Mg3La/amorphous silica interface by ML-DFT (r2SCAN) (remark: a learned potential made the glass; this method failed a lab check) -> Φm,eff 3.3 eV
largely disordered W3Al/amorphous alumina interface by ML-DFT (r2SCAN) (remark: a learned potential made the glass; this method failed a lab check) -> Φm,eff 4.1 eV
crystalline Mo3NbC4/amorphous hafnium oxide interface, with 4.5 O/nm² at the interface by ML-DFT (r2SCAN) (remark: a learned potential made the glass; this method failed a lab check) -> Φm,eff 4.3 eV
crystalline vanadium carbide/amorphous hafnium silicate interface, with 4.5 O/nm² at the interface by ML-DFT (r2SCAN) (remark: a learned potential made the glass; this method failed a lab check) -> Φm,eff 4.3 eV